amorphous Hf71Ni29 oxide; ML-r²SCAN+rVV10 (remark: a learned potential made the glass); formation energy per atom -3.3 eV atom⁻¹
amorphous Si–Al–O–N (20.3 at.% Si, 18 at.% Al, 49.3 at.% O and 12.3 at.% N); ML-r²SCAN+rVV10 (remark: a learned potential made the glass); formation energy per atom -2.6 eV atom⁻¹
amorphous GeSiB (atomic ratio Ge:Si:B = 54:20:26); ML-r2SCAN (remark: a learned potential made the glass); formation energy per atom 0.2 eV atom⁻¹
amorphous In–Mg–O (27.6 at.% In, 15.5 at.% Mg and 56.9 at.% O); ML-r²SCAN+rVV10 (remark: a learned potential made the glass); formation energy per atom -2.1 eV atom⁻¹
FeCoB glass (atomic ratio Fe:Co:B = 61:17:22); ML-r2SCAN (remark: a learned potential made the glass); formation energy per atom 0.0 eV atom⁻¹
amorphous Hf50Al30Ta20 oxynitride with 8% N; ML-r²SCAN+rVV10 (remark: a learned potential made the glass); formation energy per atom -3.3 eV atom⁻¹
MgCa glass (atomic ratio Mg:Ca = 56:44); ML-r2SCAN (remark: a learned potential made the glass); formation energy per atom 0.0 eV atom⁻¹
amorphous Sr–La–O (24.7 at.% Sr, 20.2 at.% La and 55.1 at.% O); ML-r²SCAN+rVV10 (remark: a learned potential made the glass); formation energy per atom -3.2 eV atom⁻¹
amorphous Zr–B–Y–O–N (21.6 at.% Zr, 13 at.% B, 4.7 at.% Y, 42.5 at.% O and 18.2 at.% N); ML-r²SCAN+rVV10 (remark: a learned potential made the glass); formation energy per atom -2.8 eV atom⁻¹
amorphous Al–La–Ta–O (36 at.% Al, 2.4 at.% La, 1.2 at.% Ta and 60.5 at.% O); ML-r²SCAN+rVV10 (remark: a learned potential made the glass); formation energy per atom -3.3 eV atom⁻¹
amorphous Al–Sn–O (31.2 at.% Al, 7.3 at.% Sn and 61.5 at.% O); ML-r²SCAN+rVV10 (remark: a learned potential made the glass); formation energy per atom -2.9 eV atom⁻¹
amorphous W58Zn42 oxide; ML-r²SCAN+rVV10 (remark: a learned potential made the glass); formation energy per atom -2.1 eV atom⁻¹